These calculated values have been blurred a little, so none is exact.

The approximate r2SCAN (Ansatz, on a learned potential's structure, mesh ang: 32) prediction for the E$_{seg}$ per defect of a Σ5(210) grain boundary in copper with sulfur segregated to interstitial site 1 is -1.36 eV.
With exchange and correlation described by approximate HSE06, the pairing energy for neutral defects (> 0 is attractive) for a nearest-neighbor Ca$_{Al}$–Y$_{Al}$ pair in alpha-Al$_{2}$O$_{3}$ (R$\bar{3}$c) is about 0.14 eV.
Evaluating the segregation energy with respect to a bulk site for the amorphous Ti$_{0.50}$(Si,Ge)0.50 contact to Si$_{0.5}$Ge$_{0.5}$ with Ge replaced by Ga in the film (sample 17, site 10, neighbours: 8 Ti) with approximate r2SCAN (Ansatz, unrelaxed, k points: 4) gives about 0.21 eV.
[approximate HSE06] The metastable (−/2−) thermodynamic transition level below the conduction band edge for a nearest-neighbor Sn$_{Hf}$–Zr$_{Hf}$ pair in m-HfO$_{2}$ is about 0.92 eV.
The 3D migration barrier for V$_{Y}$-mediated Si$_{Y}$ diffusion in O$_{3}$Y$_{2}$ (Ia$\bar{3}$, bixbyite, charge state -2), according to approximate r²SCAN, is 2.59 eV.
